Calculated results with some random noise added

alpha-Al2O3 (R-3c), C substituting for O adjacent to Zr on the Al sublattice by approximate HSE06 -> 0/-1 thermodynamic level below the CBM 3.47 eV
α-quartz SiO2, As atom occupying a Si site next to N substituting for O by approximate HSE06 (remark: the host may rearrange around As_Si–N_O(-2)) -> energy of the 0/-2 transition below the conduction band bottom 1.81 eV
Hf0.5Zr0.5O2 in hafnia's polar orthorhombic form, with Hf and Zr in alternate (001) planes, nearest-neighbor pair of Y at a Hf site and Y at a Hf site by approximate HSE06 (remark: the host may rearrange around Y_Hf–Y_Hf(+2); the host may rearrange around Y_Hf–Y_Hf(+1)) -> ε(+2/+1) measured down from the conduction band edge 4.68 eV
anatase TiO2, complex of aluminum at a titanium site and a fluorine atom occupying an oxygen site by approximate HSE06 -> CBM-referenced depth of ε(+1/0) 2.67 eV
monoclinic Ga2O3, complex of beryllium substituting for gallium and a magnesium atom occupying a gallium site by approximate HSE06 (remark: the host may rearrange around Be_Ga–Mg_Ga(+1)) -> charge transition level (+1/0) below the conduction band minimum 3.65 eV
bulk hexagonal BN, Al-on-B substitution adjacent to a vacancy on the N sublattice by approximate HSE06 -> ε(+1/0) measured down from the conduction band edge 2.5 eV
monoclinic ZrO2, Cl_O-Sc_Zr complex by approximate HSE06 -> depth of the 0/-1 level below the CBM -0.64 eV
baddeleyite-type HfO2, complex of S at an O site and an extra, interstitial Li atom by approximate HSE06 (remark: some electrons of S_O–Li_i(0) may be the host's own; a level of S_O–Li_i may be missing) -> +1/0 transition level relative to the CBM (downward) 0.3 eV